Note: every value here is a machine-learned estimate of the named method's result; none was calculated or measured. Some random noise has been added.

With ML-HSE06, the complex binding energy (positive if bound) for neutral pair from neutral constituents for a Pt interstitial paired with a Bi atom occupying a S lattice site in 2H-MoS₂ (P6₃/mmc) is about 1.1 eV.
Checked the ML-HSE06 pair binding energy (neutral pair from neutral constituents, isolated defects minus complex) for interstitial Fe next to interstitial Mo in zinc-blende ZnS (F-43m) and got about 2.2 eV.
Note on a defect pair of titanium at an interstitial site and an arsenic-site vacancy in CuAu-I ordered InGaAs$_2$ (an ordered alloy): pair binding energy (positive = bound) for neutral pair from neutral constituents with ML-HSE06 is about 1.63 eV.
According to ML-HSE06, the pairing energy for neutral pair from neutral constituents (isolated defects minus complex) for the Au_i–B_i center in tetragonal strontium titanate (I4/mcm, No. 140) equals 1.7 eV.
Property: binding energy of the complex for neutral pair from neutral constituents (energy cost of separating the pair); system: S on O's site next to interstitial Pd in cubic Sc2O3 (Ia-3); ML-HSE06 value: 1.1 eV.
The predicted binding energy (positive if they attract) (between neutral defects) for a vanadium-for-indium substitution complexed with an interstitial manganese atom in ZB indium(III) phosphide, using ML-HSE06, is about 1.38 eV.
The short answer is that the ML-HSE06 binding energy (neutral defects, energy released on pairing) for the Ag_Ti–Nᵢ complex in anatase (O₂Ti) is 1.5 eV.
The binding energy of the complex (positive = bound) for neutral pair from neutral constituents for the Cr_Ge–Vac_O complex in α-quartz GeO₂, according to ML-HSE06, is 1.9 eV.
